## bilayer LiSbO2
ML-r2SCAN+rVV10 results
remark: this method failed a lab check
work of separation: 0.275 J/m²